| Formula | Space group | Case | Method | Ionization energy [eV] |
|---|---|---|---|---|
| Na3AgH4 | Pmn2_1, #31 | (120)-oriented surface, from the bulk band edges | ML-HSE06 | 4.40 |
| BaHf(VO4)2 | C2/m, #12 | (001)-oriented surface, from the bulk band edges | ML-r2SCAN | 5.42 |